CdLiF3 [No. 31] | ML-r2SCAN | hole eff. mass: 4.2 m0
InSe(0001) [P6_3/mmc]/RuAs2(101) [Pnnm] heterointerface | ML-r²SCAN+rVV10 with HSE06 band edges | ΔE_v (InSe relative to RuAs2): -0.62 eV
Ga2HgO4 [No. 12], N substitutional on O | ML-HSE06 (remark: further charges may be stable) | donor level (0/+) above E_v: 0.62 eV
Ag10As2Pd3Ru9 [No. 60] | ML-r2SCAN | shear modulus G: 47.5 GPa